A fitted model's guesses for known or invented materials:

Calculations on Fe44Zr8Ga7Si41 glass (at.%) with ML-r2SCAN (remark: a learned potential made the glass; the modulus is about 15% above a fully relaxed glass's) yield a tensile modulus of 158 GPa.
Calculations on Sb63Se37 glass (at.%) with ML-r2SCAN+rVV10 (remark: a learned potential made the glass) yield a tensile modulus of 26 GPa.